Rough figures, taken from calculations and perturbed at random.

Turning to the Zn0.0625Mg0.9375S0.75Se0.25/Al0.3125Ga0.6875As0.875P0.125 interface on a (110) Ge substrate (remark: this method failed a lab check: barrier for electrons), the approximate HSE06 with spin–orbit coupling Ec(Al0.3125Ga0.6875As0.875P0.125) - Ec(Zn0.0625Mg0.9375S0.75Se0.25) amounts to about 0.12 eV.
The approximate HSE06 with spin–orbit coupling value of the Ec(Al0.9375Ga0.0625N) - Ec(Al0.3125Ga0.6875N) for Al0.3125Ga0.6875N/Al0.9375Ga0.0625N on GaN(0001) is 1.1 eV.
Based on approximate HSE06 with spin–orbit coupling, the Ec(In0.375Ga0.625As0.8125Sb0.1875) - Ec(Cd0.25Mg0.75S0.3125Se0.6875) for the Cd0.25Mg0.75S0.3125Se0.6875/In0.375Ga0.625As0.8125Sb0.1875 interface on a (110) InP substrate (remark: this method failed a lab check: barrier for electrons) is estimated at -0.69 eV.
System: the Ge0.9375Sn0.0625/Si0.5Ge0.4375Sn0.0625 interface on a (001) Si0.25Ge0.75 substrate; functional: approximate HSE06 with spin–orbit coupling; Ec(Si0.5Ge0.4375Sn0.0625) - Ec(Ge0.9375Sn0.0625): -0.11 eV.
System: the β-Al0.75Ga1.25O3/β-Al1.5Ga0.5O3 interface on a (010) β-Al0.75Ga1.25O3 substrate; functional: approximate dielectric-dependent hybrid with spin–orbit coupling; Ec(β-Al1.5Ga0.5O3) - Ec(β-Al0.75Ga1.25O3): 0.53 eV.
In the case of Al0.3125Ga0.6875As/In0.0625Al0.4375Ga0.5As0.3125P0.6875 on Al0.3125Ga0.6875As(001), the Ec(In0.0625Al0.4375Ga0.5As0.3125P0.6875) - Ec(Al0.3125Ga0.6875As) from approximate HSE06 with spin–orbit coupling is about -0.25 eV.
Applied to the Hg0.4375Cd0.5625Se0.875Te0.125/Hg0.6875Cd0.3125Se interface on a (001) Hg0.6875Cd0.3125Se substrate, approximate HSE06 with spin–orbit coupling gives the Ec(Hg0.6875Cd0.3125Se) - Ec(Hg0.4375Cd0.5625Se0.875Te0.125) as -0.48 eV.
The short answer is that the approximate HSE06 with spin–orbit coupling Ec(Al0.1875Ga0.8125Sb) - Ec(Al0.3125Ga0.6875Sb) for the Al0.3125Ga0.6875Sb/Al0.1875Ga0.8125Sb interface on a (110) GaSb substrate is 0.0 eV.
For Si/Si0.78125Ge0.21875 on Si(110), we find the approximate HSE06 with spin–orbit coupling Ec(Si0.78125Ge0.21875) - Ec(Si) to be about 0.0 eV.
Next is the β-In0.25Ga1.75O3/β-Al0.5In0.25Ga1.25O3 interface on a (010) β-In0.25Ga1.75O3 substrate, where approximate dielectric-dependent hybrid with spin–orbit coupling puts the Ec(β-Al0.5In0.25Ga1.25O3) - Ec(β-In0.25Ga1.75O3) at 0.5 eV.
